Surrogate-model predictions

Within surrogate r2SCAN+rVV10, Fm-3m Cu(111) on Fm-3m PbTe(110) (remark: this method failed a lab check: work of separation) is found to have a W_sep of 1.24 J/m².
tetragonal SrS2(112) on a monoclinic MgV2O6(001) substrate was studied in surrogate r2SCAN+rVV10, where its W_sep equals 0.72 J/m².
Within surrogate r2SCAN+rVV10, cubic LuS(100) on an orthorhombic AgCu2PS4(010) substrate (remark: this method failed a lab check: work of separation) is found to have a W_sep of 1.19 J/m².
F-43m VFeSb(110) on F-43m YNiBi(110) was studied in surrogate r2SCAN+rVV10, where its W_sep equals 2.12 J/m².
rutile-type TiO2(100) covered by Au(001) was studied in surrogate r2SCAN+rVV10 (remark: this method failed a lab check: a work of adhesion's change between two substrates), where its W_sep equals 0.5 J/m².
Within surrogate r2SCAN+rVV10, P6/mmm LaGa2(0001) on Fm-3m LaN(100) (remark: this method failed a lab check: work of separation) is found to have a W_sep of 1.58 J/m².
orthorhombic Cu3Sn(100) on a hcp Tl(10-10) substrate was studied in surrogate r2SCAN+rVV10, where its W_sep equals 1.29 J/m².
orthorhombic Fe3Al2Si4(001) on a hexagonal ScTe(10-10) substrate was studied in surrogate r2SCAN+rVV10, where its W_sep equals 1.32 J/m².
Within surrogate r2SCAN+rVV10, I-42d CuGaSe2(103) on Pnma K2SO4(100) is found to have a W_sep of 0.38 J/m².
tetragonal MgH2(100) on a cubic GaN(100) substrate was studied in surrogate r2SCAN+rVV10, where its W_sep equals 3.18 J/m².
Within surrogate r2SCAN+rVV10, rhombohedral Ni3Se2(10-11) on a trigonal Ac2O3(0001) substrate (remark: this method failed a lab check: work of separation) is found to have a W_sep of 1.03 J/m².
Within surrogate r2SCAN+rVV10, cubic YIr2(110) on a TiO2(101) [I41/amd] substrate (remark: this method failed a lab check: work of separation) is found to have a W_sep of 1.88 J/m².
Within surrogate r2SCAN+rVV10, cubic CoAl(110) on a hexagonal CuScO2(11-20) substrate (remark: this method failed a lab check: work of separation) is found to have a W_sep of 1.51 J/m².
Within surrogate r2SCAN+rVV10, α2-Ti3Al(20-21) on a bcc Ta(110) substrate is found to have a W_sep of 4.24 J/m².
Within surrogate r2SCAN+rVV10, pyrite-type CuS2(110) on a fcc Pt(100) substrate is found to have a W_sep of 2.54 J/m².
Pm-3m Cu3Au(110) on Cmcm TiSi2(010) was studied in surrogate r2SCAN+rVV10, where its W_sep equals 3.58 J/m².
Within surrogate r2SCAN+rVV10, cubic BaSnO3(100) on a tetragonal Na2HgO2(001) substrate is found to have a W_sep of 0.97 J/m².
Within surrogate r2SCAN+rVV10, hexagonal Pt2B(0001) on a tetragonal V3B2(100) substrate is found to have a W_sep of 4.53 J/m².
Pm-3m MgAu(111) on Cmcm CaAg(010) was studied in surrogate r2SCAN+rVV10, where its W_sep equals 1.84 J/m².
Within surrogate r2SCAN+rVV10, cubic HfN(100) on a tetragonal PdS(101) substrate (remark: this method failed a lab check: work of separation) is found to have a W_sep of 2.15 J/m².
rock-salt ThSe(100) on an orthorhombic OsP2(101) substrate was studied in surrogate r2SCAN+rVV10 (remark: this method failed a lab check: work of separation), where its W_sep equals 2.94 J/m².
hexagonal Ti(0001) on a trigonal Ag2BaS2(10-11) substrate was studied in surrogate r2SCAN+rVV10 (remark: this method failed a lab check: work of separation), where its W_sep equals 2.15 J/m².
Within surrogate r2SCAN+rVV10, Cmcm Y3Ge4(001) on P63/mmc Tc(10-10) is found to have a W_sep of 3.14 J/m².
δ-NbN(100) on a hexagonal AlB2(0001) substrate was studied in surrogate r2SCAN+rVV10, where its W_sep equals 3.09 J/m².